{"formula": "CaO6PdTe", "sg": "P312, trigonal", "xc": "ML-r2SCAN meta-GGA", "remark": "without LO-TO splitting", "highest Γ-point phonon frequency [cm-1]": 674}
{"formula": "MgZnTe2", "sg": "P-4m2", "case": "Zr on Zn's site, in the growth that favours it most", "xc": "ML-r2SCAN+rVV10 with HSE06 band edges", "remark": "further charges may be stable", "defect formation energy at mid-gap [eV]": 1.72}
{"formula": "Re3V2W3Zr4", "sg": "R-3m, rhombohedral", "xc": "ML-r2SCAN meta-GGA", "G [GPa]": 78}
{"formula": "PdPt3V2", "sg": "Pmm2, orthorhombic", "case": "neutral vacant Pt site (Va_Pt), platinum-rich environment", "xc": "ML-r2SCAN meta-GGA", "formation enthalpy [eV]": 2.38}
{"formula": "AlB3BaO7", "sg": "Cmme, orthorhombic", "case": "(221) facet, from the bulk band edges", "xc": "ML-r2SCAN meta-GGA", "ionization potential [eV]": 7.17}
{"formula": "CuPd(110) in contact with β-silicon nitride-structured Si3N4(10−10)", "xc": "ML-r2SCAN+rVV10", "remark": "this method failed a lab check", "ideal work of separation [J m⁻²]": 2.30}
{"formula": "K2O6ReSc", "sg": "P21/c, monoclinic", "xc": "ML-r2SCAN meta-GGA", "hole effective mass [m_0]": 4.4}
{"formula": "amorphous HfO2 covered by LaNb", "xc": "ML-r2SCAN meta-GGA", "remark": "a learned potential made the glass", "unrelaxed work of separation [J m⁻²]": 2.85}
{"formula": "hafnium metal (Hf)", "sg": "P63/mmc, hexagonal", "case": "dilute Al solute", "xc": "ML-r2SCAN meta-GGA", "heat of solution ΔH_sol from the pure element [eV]": -0.63}
{"formula": "AcCa2O6P", "sg": "P21/c, monoclinic", "case": "(11-2) facet", "xc": "ML-r2SCAN meta-GGA", "ionization potential [eV]": 5.43}
{"formula": "Ir2Si/diamond(110) stack", "xc": "ML-r2SCAN with HSE06 band edges", "remark": "this method failed a lab check", "Ec − EF at the interface [eV]": 4.48}
{"formula": "PdPtS4", "sg": "P-3m1, trigonal", "xc": "ML-r2SCAN+rVV10", "ΔHf [eV/atom]": -0.37}